InPHI (P-3m1) by ML-r2SCAN+rVV10 -> shear modulus μ 11.4 GPa
Pt2MgO4 (I41/amd) by ML-DFT (r2SCAN) -> CBM effective mass 1.18 mₑ
Ga7BAs8 (F-43m), As on the B site (AsB), in the growth that favours it most by ML-r2SCAN with HSE06 band edges (remark: further charges may be stable) -> formation energy with the Fermi level at midgap 1.45 eV
RaSbO2At (Cmcm) by ML-r2SCAN+rVV10 -> formation energy per atom -2.00 eV/atom
BaIrCuZn (R3m) by ML-DFT (r2SCAN) -> predicted E_gap 0.00 eV
barium tungsten oxide (BaWO4) (I41/a), substitutional I impurity at the O site (IO) by ML-r2SCAN with HSE06 band edges (remark: further charges may be stable) -> donor level (+1/0) above E_v 3.97 eV
P-31m SrSb2O6(11-20)/P63mc CdSe(11-20) heterointerface by ML-r2SCAN+rVV10 with HSE06 band edges -> hole barrier from SrSb2O6 into CdSe -2.51 eV
Amm2 KNbO3(100) on I4/mmm Th2N2Te(102) by ML-r2SCAN+rVV10 (remark: this method failed a lab check) -> W_sep 0.85 J/m^2
Cu2BeSiS4 (I-42m), vacancy on the Cu sublattice (VCu) by ML-hybrid DFT (HSE06) (remark: further charges may be stable) -> acceptor level (0/−1) above E_v 0.15 eV
Sc4NiAu3Sn4 (P2/m) by ML-DFT (r2SCAN) -> shear modulus μ 45.9 GPa
lutetium orthotantalate (LuTaO4) (I41/a), pair of Lu_Ta and Ta_Lu antisite defects, charge: 0 by ML-DFT (r2SCAN) -> E_f (close antisite pair) 1.95 eV
AlRhSiS4 (Imma), (011) surface, from the bulk band edges by ML-DFT (r2SCAN) -> IP 5.25 eV